SrTiO3 (space group I4/mcm)
functional: ML-r2SCAN+U and HSE06
static dielectric constant κ: 143

Hf2MoO4(PO4)2 (space group Pbcn)
functional: ML-DFT (r2SCAN)
static dielectric constant κ: 8.3

RbBiSnS3 (space group #11)
functional: ML-r2SCAN and r2SCAN+rVV10
static dielectric constant κ: 27.9

BaRa2Ca6In18O36 (space group #8)
functional: ML-DFT (r2SCAN)
static dielectric constant κ: 14.8

Ba3NaSr2MnBi4 (space group P63/mcm)
functional: ML-DFT (r2SCAN)
static dielectric constant κ: 20.8

Ba2MgTeO6 (space group #164)
functional: ML-DFT (r2SCAN)
static dielectric constant κ: 15.0

Li5Cu3Al3GeO12 (space group #2)
functional: ML-r2SCAN+U
static dielectric constant κ: 11.7

Mg2Cd2SSe3 (space group C2)
functional: ML-HSEsol
static dielectric constant κ: 7.7

Ba3SrCu2Mo2O12 (space group #1)
functional: ML-DFT (r2SCAN)
static dielectric constant κ: 34.8

Sr2CuSi2O7 (space group P-421m)
functional: ML-r2SCAN and HSE06
static dielectric constant κ: 8.9

CsTlZrTe3 (space group #14)
functional: ML-r2SCAN and PBEsol+U
static dielectric constant κ: 23.4

BaSb2H8F4 (space group P-1)
functional: ML-r2SCAN and r2SCAN+rVV10
static dielectric constant κ: 7.4

AgFeSi2As4 (space group Cc)
functional: ML-r2SCANh
static dielectric constant κ: 18.0

Cr2P2O7 (space group #15)
functional: ML-r2SCAN+U and HSE06
static dielectric constant κ: 6.7

RbLuGeTeO7 (space group #46)
functional: ML-DFT (r2SCAN)
static dielectric constant κ: 12.4

SrScRhS4 (space group #15)
functional: ML-r2SCANh
static dielectric constant κ: 14.7

LaSeCl (space group #129)
functional: ML-r2SCAN and r2SCAN+rVV10
static dielectric constant κ: 15.2

Ba3V2S8 (space group R-3m)
functional: ML-r2SCAN and r2SCAN+rVV10
static dielectric constant κ: 17.0

CdAl2S4 (space group #227)
functional: ML-DFT (r2SCAN)
static dielectric constant κ: 10.8

KOH (space group #36)
functional: ML-DFT (r2SCAN)
static dielectric constant κ: 7.6

ScI4 (space group #2)
functional: ML-r2SCANh
static dielectric constant κ: 7.8

Ca8Fe8Cl7O16F (space group #12)
functional: ML-r2SCAN+U and HSE06
static dielectric constant κ: 15.6

Nb2V3NO11 (space group P4/n)
functional: ML-r2SCAN+rVV10
static dielectric constant κ: 29.6

Sr2Mn30Zn3O35 (space group #5)
functional: ML-r2SCAN+U and HSE06
static dielectric constant κ: 14.7

Sr4Mg2P9 (space group #5)
functional: ML-r2SCAN and PBEsol+U
static dielectric constant κ: 16.2

HfWCo2Si2 (space group #115)
functional: ML-DFT (r2SCAN)
static dielectric constant κ: 29.5

Ag4MgO6 (space group #5)
functional: ML-DFT (r2SCAN)
static dielectric constant κ: 16.7

Rb3AgS2 (space group Ibam)
functional: ML-DFT (r2SCAN)
static dielectric constant κ: 6.9

ScCr2SbO8 (space group #8)
functional: ML-r2SCAN+U and HSE06
static dielectric constant κ: 20.2

Cu5FeRh6O13 (space group P3m1)
functional: ML-r2SCAN+U, with HSE06's ε∞
static dielectric constant κ: 11.2

Ca2Fe2Se5 (space group #46)
functional: ML-r2SCAN+U, with HSE06's ε∞
static dielectric constant κ: 17.5

Sc6WO12 (space group R-3)
functional: ML-hybrid DFT (HSE06)
static dielectric constant κ: 28.6